Estimated by a model fitted to DFT

Hf0.5Zr0.5O2 in hafnia's polar orthorhombic form, with Hf and Zr in alternate (001) planes, complex of Mn replacing a Zr atom and Ta replacing a Hf atom by estimated HSE06 (remark: shallow levels aren't counted) -> E(-4/-6) − E_VBM 5.55 eV
beta-Ga2O3 (C2/m), Zr_Ga substitutional defect and the Cu-on-Ga substitution on neighbouring sites by estimated HSE06 -> reaction energy gain for Cu_Ga(-2) + Zr_Ga(+1) → Cu_Ga–Zr_Ga(-1) 1.04 eV
quartz-type GeO2, complex of an O vacancy and a Fe atom at an interstitial site by estimated HSE06 -> binding energy in the neutral charge state 0.5 eV
silicon, Cu at an interstitial site next to substitutional Ag on the Si site by ML-HSE06 -> defect-pair binding energy for Ag_Si(-1) + Cu_i(+1) → Ag_Si–Cu_i(0) 0.99 eV
cubic In2O3, S on O's site next to W on In's site by surrogate HSE06 (remark: shallow levels aren't counted) -> position of the +5/+3 level above the VBM 0.76 eV
HfSiO4 (I41/amd), P atom occupying a Hf site beside Lu substituting for Si by surrogate HSE06 -> complex binding energy with E_F at mid-gap 1.33 eV
4H-SiC (P63mc), C interstitial beside an Ag_Si substitution by ML-estimated HSE06 (remark: shallow levels aren't counted) -> transition level above valence band (-2/-3) 3.1 eV
rutile SnO2 (P42/mnm), Nb-on-Sn substitution immediately neighbouring the Fe_i defect by estimated HSE06 (remark: shallow levels aren't counted) -> transition level for +4/+3 relative to the VBM 0.37 eV